At the ML-r2SCAN meta-GGA level, a-HfO$_2$ with a Mo$_3$W overlayer (remark: a learned potential made the glass) shows an ideal work of separation with unrelaxed surfaces of 2.75 J/m2.

At the ML-r2SCAN meta-GGA level, amorphous La44Sc43Si13 oxide (remark: a learned potential made the glass) shows a predicted E$_g$ including tail states of 4.11 eV.

At the ML-r2SCAN+rVV10 level, Cl11 Li3 Pb3 Se2 Sr3 [#12] shows an electron band mass of 0.60 m0.

According to ML-r2SCAN+rVV10 with HSE06 band edges, Pm$\bar{3}$m CsBr(100) with a Fm$\bar{3}$m SrF$_2$(111) overlayer has a VBM of SrF$_2$ relative to CsBr of -2.63 eV.

According to ML-HSE06 hybrid DFT, (SiO$_2$)$_{0.718}$(Sc$_2$O$_3$)$_{0.167}$(La$_2$O$_3$)$_{0.115}$ glass (remark: a learned potential made the glass) has a predicted E$_g$ including tail states of 5.72 eV.

According to ML-r2SCAN meta-GGA, the (001) facet of Ga5 Ge1 [#65] has an E$_{surf}$ of 0.42 J/m2.

According to ML-r2SCAN+rVV10, Bi4 Ca4 S5 Se5 [#87] (remark: without LO-TO splitting) has a highest-frequency Γ mode without LO–TO splitting of 274 cm^-1.

According to ML-r2SCAN with HSE06 band edges, substitutional Gd on the Y site in O3 Y2 [#62] (Δμ at the growth limit of lowest defect ΔH$_f$) (remark: further charges may be stable) has a defect formation energy at mid-gap of 0.11 eV.

According to ML-r2SCAN+rVV10, (Al$_2$O$_3$)$_{0.545}$(ZrO$_2$)$_{0.374}$(Ta$_2$O$_5$)$_{0.081}$ glass (remark: a learned potential made the glass) has a density ρ of 4.50 g/cm³.

At the ML-r2SCAN meta-GGA level, Ca4Ga3Ge9Ir4 [I4/mmm] shows an E$_f$ of -0.53 eV/atom.

At the ML-r2SCAN with HSE06 band edges level, LaNi$_3$ on InAs(110) (remark: this method failed a lab check) shows an n-type barrier height of -0.58 eV.

According to ML-r2SCAN meta-GGA, RaIr2Ru3O15 [P1] has a bulk elastic modulus of 33.3 GPa.

At the ML-r2SCAN meta-GGA level, a dilute Pd solute in Mn [I-43m] shows an enthalpy of dissolution of the solute from its elemental form of -0.81 eV.

According to ML-HSE06 hybrid DFT, Ga2 Li2 Mg13 O18 Zn1 [#2] has a predicted VBM–CBM gap of 5.55 eV.

At the ML-r2SCAN meta-GGA level, Zn2Sn2AsP3 [C2] (at 300 K) shows an isotopically pure lattice thermal conductivity of 28.9 W/m-K.

According to ML-r2SCAN meta-GGA, Co2 Y2 Zn1 [#15] has a bare plasma frequency ω$_{pl}$ of 1.87 eV.